A fitted model's guesses for possibly hypothetical materials

Crystal, Symmetry, Case, Functional, Remark, Result
Ba2MgOsO6, Fm-3m, -, ML-HSE, -, estimated bandgap 0.63 eV
ordered NiSe0.75Te0.25, #31, -, ML-HSE, -, estimated bandgap 0.00 eV
"amorphous hafnium-tellurium-selenium (22 at.% Hf, 49 at.% Te and 29 at.% Se)", -, -, ML-r²SCAN, a learned potential made the glass, static relative permittivity 22.5
LiZr3In2AgSe9, #131, -, ML-r2SCAN+rVV10, -, estimated bandgap 0.00 eV
Ba3V2O7, #11, "(1 1 0) surface plane, from the bulk band edges", ML-r²SCAN, -, ionization potential (IP) 2.94 eV
Cs2ReBrCl5, #139, -, ML-r2SCAN+rVV10, -, electron effective mass 4.1 m_e
"junction between GaAs and InAs1−xPx (x = 0.125), (001) orientation, at the in-plane lattice constant of GaAs", -, -, ML-HSE06 + spin-orbit coupling, this method failed a lab check, valence band step from InAs0.875P0.125 to GaAs -0.29 eV
Sb(01-12)/Bi2Se3 monolayer, -, -, ML-r2SCAN+rVV10, -, unrelaxed work of separation W_sep 0.34 J/m2
Sr16Hf15TeO48, P-1, -, ML-GGA-PBEsol, -, modulus of rigidity 89 GPa
Tl4WRu3O14, #53, -, ML-r²SCAN, -, estimated bandgap 0.00 eV
Ca2(OH)2BrCl, P3m1, (01-12) surface, an ML model of the study of adsorption in HSE06+D4 (starting from r2SCAN's structures), -, H adsorption energy (HSE06+D4) 1.37 eV
ordered HgSe0.75S0.25, #215, "migration of the Hg vacancy, ion charge: 2, path: the easiest", ML-HSE06 on a learned potential's paths, -, E_m 0.71 eV
Li5SnAs3, #15, -, ML-r²SCAN, -, modulus of rigidity 25.1 GPa
Bi2GeTe4, #166, -, ML-r2SCAN+rVV10, -, direction-averaged phonon thermal conductivity of the isotopically pure crystal at 300 K from the Boltzmann transport equation with r2SCAN 1.18 W m⁻¹ K⁻¹
Pt2Sn3 on a β-Ga2O3(100) substrate, -, -, ML-r2SCAN with HSE06 band edges, this method failed a lab check, electron Schottky barrier 0.63 eV
"junction between β-Al1.25In0.5Ga0.25O3 and β-Al1.5In0.25Ga0.25O3, (−201) orientation, at the in-plane lattice constant of β-Al0.25Ga1.75O3", -, -, an ML model of a dielectric-dependent hybrid + spin-orbit coupling, this method failed a lab check, valence band step from β-Al1.5In0.25Ga0.25O3 to β-Al1.25In0.5Ga0.25O3 0.32 eV